A fitted model's guesses for materials that may not exist (not first-principles results).

## CsCl(100) on a CaHBr(001) substrate
ML-r2SCAN+rVV10 results
interfacial dipole: 0.04 eV

## Al₂InTlF₈ (space group No. 148)
ML-r2SCAN + SOC results
valence-band spin-splitting coefficient α: 0.0000 eV Å